Learned estimates of DFT results for materials that may not exist

ML-DFT (r2SCAN) predicts that amorphous Y53Ba47 oxynitride with 15% N (remark: a learned potential made the glass) has a zero-frequency dielectric constant of 18.5. ML-r2SCAN+rVV10 gives Pnma Ni2Si(001) on Pm-3m BaSnO3(100) (remark: this method failed a lab check) an ideal work of separation (W_sep) of 2.37 J/m². ML-HSE06 with spin–orbit coupling predicts that the junction between Ga0.75In0.25As and Ge0.375Si0.625, strained to GaAs (001) (remark: this method failed a lab check) has a conduction band offset E_c(Si0.625Ge0.375) − E_c(In0.25Ga0.75As) of -0.09 eV. ML-hybrid DFT (HSE06) predicts that amorphous Ge0.23Sb0.14S0.63 (remark: a learned potential made the glass) has an estimated band gap E_g excluding band-tail states of 2.84 eV. ML-r2SCAN+rVV10 gives Mg4Pb2SeBr10 (C2/m) a m_e* of 0.69 m_0. ML-r2SCAN with HSE06 band edges gives zinc at the scandium position in monoclinic Sc2O3 (No. 12) (in the growth regime where the defect forms most readily) (remark: further charges may be stable) a formation energy (E_F = E_g/2) of 0.15 eV. ML-DFT (r2SCAN) gives the Cu host with O solute at T = 750 K a segregation free energy at grain boundaries (ΔF_seg) of -0.81 eV. ML-r2SCAN with HSE06 band edges predicts that fluorine at the oxygen position in monoclinic Hf3SnO8 (No. 3) (in the growth regime where the defect forms most readily) (remark: further charges may be stable) has a formation energy (E_F = E_g/2) of -0.19 eV. ML-DFT (r2SCAN) gives a film of osmium dioxide on germanium(001) an interface energy per unit area of -1.06 J/m². ML-HSEsol predicts that monoclinic Li8Te11AmBr32 (No. 12) has an estimated VBM–CBM gap of 0.89 eV. an ML model of an optimally tuned hybrid with spin-orbit coupling gives trigonal Be13SnTe14 (No. 156) an estimated VBM–CBM gap of 1.30 eV. ML-DFT (r2SCAN) predicts that orthorhombic GdTiTaO6 (No. 19) has a high-frequency dielectric constant ε_∞ (r2SCAN) of 5.00. ML-r2SCAN+rVV10 predicts that amorphous Hf65In35 oxynitride with 49% N (remark: a learned potential made the glass) has a volumetric mass density of 8.97 g/cm³. ML-r2SCAN with HSE06 band edges gives a phosphorus vacancy in monoclinic Ag2Ge3P3 (No. 12) (remark: further charges may be stable) a (0/−) acceptor level above the valence band of 0.18 eV. ML-GW (G₀W₀@r2SCAN) gives monoclinic P3PbO9 (No. 9) an estimated VBM–CBM gap of 3.22 eV. ML-DFT (r2SCAN) predicts that a neutral phosphorus vacancy in triclinic Ti6Ni2P (No. 1) (μ_P at the P-rich limit) has an E_f of 4.47 eV. ML-DFT (r2SCAN) gives monoclinic CaCu3O8 (No. 12) an E_f of -0.81 eV per atom. ML-DFT (r2SCAN) predicts that orthorhombic HgTl2In(061) (No. 65) has an E_vac − E_F of 3.75 eV. ML-DFT (r2SCAN) predicts that CsInTe2 (I4/mcm) has a high-frequency dielectric constant ε_∞ (r2SCAN) of 6.03. ML-DFT (r2SCAN) gives orthorhombic Cu2HgSiN4(010) (No. 31) an E_vac − E_F of 5.15 eV. ML-r2SCAN, quasi-harmonic to first order gives orthorhombic Y9AlV2Pt4 (No. 71) an α_V/3 at 300 K (r2SCAN) of 10.6 10⁻⁶/K. ML-DD-RSH-CAM predicts that interstitial lanthanum in orthorhombic BaLaSc2TiSe7 (No. 62) (remark: further charges may be stable) has a (+/0) donor level above the valence band of 1.70 eV. ML-DFT (r2SCAN) gives rhombohedral La2SiGeS (No. 166) a shear modulus of elasticity of 37.3 GPa. ML-r2SCAN with HSE06 band edges predicts that Sn on As's site in FeSi4As4 (P1) (in the growth that favours it most) (remark: further charges may be stable) has a formation energy (E_F = E_g/2) of 1.49 eV.